# Predictions of a model fitted to DFT for materials that may not exist

Q: What does ML-r²SCAN give for the (001) surface of BaZnF4 [P21/c] (from the bulk band edges)?
A: The ionization energy is 7.15 eV.

Q: What does ML-r²SCAN give for the (101) surface of SrMgAsF [P4/nmm, tetragonal] (from the bulk band edges)?
A: The ionization energy is 3.86 eV.

Task: estimate the ML-HSE06 result for the (010) surface of CdBr$_{2}$ [Pnnm, orthorhombic] (from the bulk band edges).
Answer: ionization energy 7.71 eV

Q: What does ML-r²SCAN give for the (01$\bar{1}$8) surface of Be$_{12}$SiB$_{3}$N$_{3}$O$_{14}$ [R3m, rhombohedral] (from the bulk band edges)?
A: The ionization energy is 6.56 eV.

Task: estimate the ML-HSE06 result for the (11$\bar{1}$) surface of TlGaBr$_{4}$ [P2$_{1}$/c, monoclinic] (from the bulk band edges).
Answer: ionization energy 7.57 eV

Task: estimate the ML-r2SCAN+rVV10 result for the (0001) surface of Tl2SrCdCl6 [R-3] (from the bulk band edges).
Answer: ionization energy 7.10 eV

Q: What does ML-HSE06 give for the (11-1) surface of Ca3B2S6 [C2/c] (from the bulk band edges)?
A: The ionization energy is 5.81 eV.

Q: What does ML-HSE06 give for the (131) surface of Ba$_{4}$TiIrO$_{8}$ [Cmmm, orthorhombic] (from the bulk band edges)?
A: The ionization energy is 3.72 eV.

Q: What does ML-r²SCAN give for the (010) surface of Ra$_{2}$YPb$_{3}$Au$_{3}$O$_{11}$ [C2/m, monoclinic] (from the bulk band edges)?
A: The ionization energy is 4.46 eV.

Task: estimate the ML-HSE06 result for the (02$\bar{2}$7) surface of Pb$_{3}$Yb$_{4}$O$_{9}$ [R$\bar{3}$m, rhombohedral] (from the bulk band edges).
Answer: ionization energy 5.40 eV

Task: estimate the ML-HSE06 result for the (10$\bar{1}$0) surface of NaCrTe$_{2}$ [P$\bar{3}$m1, trigonal] (from the bulk band edges).
Answer: ionization energy 5.22 eV

Q: What does ML-r²SCAN give for the (0001) surface of Cs$_{7}$Pr$_{7}$ZrF$_{32}$ [R$\bar{3}$m, rhombohedral] (from the bulk band edges) (remark: 4f levels left out)?
A: The ionization energy is 7.18 eV.

Q: What does ML-HSE06 give for the (10$\bar{1}$2) surface of BaRu$_{2}$O$_{6}$ [P$\bar{3}$1m, trigonal] (from the bulk band edges)?
A: The ionization energy is 6.60 eV.

Task: estimate the ML-HSE06 result for the (001) surface of CuPtF$_{6}$ [P$\bar{1}$, triclinic] (from the bulk band edges).
Answer: ionization energy 9.80 eV

Task: estimate the ML-HSE06 result for the (01$\bar{1}$1) surface of Gd$_{2}$CF$_{2}$ [P$\bar{3}$m1, trigonal] (from the bulk band edges).
Answer: ionization energy 4.09 eV

Task: estimate the ML-HSE06 result for the (10$\bar{1}$) surface of Cd$_{2}$GaNbO$_{6}$ [P2$_{1}$/c, monoclinic] (from the bulk band edges).
Answer: ionization energy 7.84 eV